According to ML-r2SCAN+rVV10, 1L Bi2Te3 on a Pt3Sn(111) electrode has a work of separation without relaxation of 1.13 J/m2.

At the ML-r2SCAN+rVV10 level, 1L PtS2 on an As(01-12) electrode shows a work of separation without relaxation of 0.37 J/m2.

At the ML-r2SCAN+rVV10 level, 1L MoSe2 on a ZrSiS electrode shows a work of separation without relaxation of 0.30 J/m2.

According to ML-r2SCAN+rVV10, 1L WSe2 on a NbSe2 electrode has a work of separation without relaxation of 0.32 J/m2.

At the ML-r2SCAN+rVV10 level, 1L α-In2Se3 (tetrahedral In down) on a Bi(0001) electrode shows a work of separation without relaxation of 0.24 J/m2.

According to ML-r2SCAN+rVV10, 1L Sb2Te3 on a Zn(10-10) electrode has a work of separation without relaxation of 0.45 J/m2.

According to ML-r2SCAN+rVV10, 1L WSe2 on a Cu(110) electrode has a work of separation without relaxation of 0.89 J/m2.

At the ML-r2SCAN+rVV10 level, monolayer SnSe2 on HfSiS shows a work of separation without relaxation of 0.26 J/m2.

According to ML-r2SCAN+rVV10, 1L BiOCl on a Sb(01-12) electrode has a work of separation without relaxation of 0.26 J/m2.

According to ML-r2SCAN+rVV10, 1L ZrS2 on a CoSi2(110) electrode has a work of separation without relaxation of 0.78 J/m2.

At the ML-r2SCAN+rVV10 level, 1L BiOCl on an Ir(110) electrode shows a work of separation without relaxation of 0.78 J/m2.

According to ML-r2SCAN+rVV10, 1L α-In2Se3 (tetrahedral In down) on a NiSi2(110) electrode has a work of separation without relaxation of 0.33 J/m2.

At the ML-r2SCAN+rVV10 level, 1L GeS on a NiSi2(111) electrode shows a work of separation without relaxation of 1.08 J/m2.

According to ML-r2SCAN+rVV10, monolayer GaTe on Ti(0001) has a work of separation without relaxation of 1.76 J/m2.

According to ML-r2SCAN+rVV10, 1L SnSe2 on a TaSe2 electrode has a work of separation without relaxation of 0.24 J/m2.

According to ML-r2SCAN+rVV10, 1L α-In2Se3 (octahedral In down) on a Sb(01-12) electrode has a work of separation without relaxation of 0.36 J/m2.

According to ML-r2SCAN+rVV10, 1L PbI2 on an Os(10-10) electrode has a work of separation without relaxation of 0.85 J/m2.

At the ML-r2SCAN+rVV10 level, 1L BiOBr on a MoSi2(110) electrode shows a work of separation without relaxation of 0.51 J/m2.

According to ML-r2SCAN+rVV10, 1L h-BN on a Mo(111) electrode has a work of separation without relaxation of 0.52 J/m2.

At the ML-r2SCAN+rVV10 level, monolayer WSSe (Se side down) on Ru(0001) shows a work of separation without relaxation of 1.27 J/m2.

According to ML-r2SCAN+rVV10, 1L PtSe2 on a Sn(100) electrode has a work of separation without relaxation of 0.49 J/m2.

At the ML-r2SCAN+rVV10 level, 1L GeS on a HfTe2 electrode shows a work of separation without relaxation of 0.27 J/m2.

According to ML-r2SCAN+rVV10, monolayer BiOCl on Co(10-10) has a work of separation without relaxation of 0.54 J/m2.

At the ML-r2SCAN+rVV10 level, 1L TiS3 on an Al(100) electrode shows a work of separation without relaxation of 2.41 J/m2.